Estimated by a model fitted to DFT

α-Al2O3 (#167), La-Fe pair (La_Al–Fe_Al) by surrogate hybrid DFT (HSE06) (remark: shallow levels aren't counted) → transition level ε(3+/2+) measured from the VBM 0.05 eV